To the reader: each result here is what a machine-learned model estimates the named functional would give, not a calculation or measurement. Some random noise has been added.

We consider a defect pair in ZnTe (F-43m) with an empty Te lattice site next to P substituting for Te, for which the ML-HSE06 pair stabilization energy (energy saved by combining two neutral defects into a neutral complex) is 2.1 eV.
Result for a single Ag interstitial paired with interstitial Pt at nearest-neighbour distance in silicon (remark: all defects neutral), ML-HSE06 level, pairwise binding energy: 1.33 eV.
The predicted pair binding energy for O occupying one C site and the W interstitial side by side in 3C-SiC (remark: all defects neutral), using ML-HSE06, is 2.6 eV.
System: the 1NN complex of Sc at a site normally held by Ca with Cl substituting for F in CaF2 (Fm-3m); functional: ML-HSE06; binding energy (neutral pair relative to its separate neutral parts, positive if bound): -0.14 eV.
Applied to Re on the Si sublattice next to Ni substituting for Si in Si (Fd-3m), ML-HSE06 gives the neutral complex binding energy as 0.67 eV.
Evaluating the interstitial-to-cluster binding energy for the complex formed when Mn at an interstitial site joins the B3V complex in silicon (remark: all defects neutral) with ML-HSE06 gives 3.1 eV.
ML-HSE06 pair stabilization energy (energy saved by combining two neutral defects into a neutral complex) for a single Cu interstitial paired with Re substituting for Ge at nearest-neighbour distance in Ge (Fd-3m): about 1.3 eV.
What does ML-r2SCAN give for the solute segregation energy (energy with the dopant at its preferred interface site less that with it in the semiconductor) of Mg occupying one Si site at the Si(111) face beneath a layer of Pb (remark: an idealized interface)? about -1.4 eV.
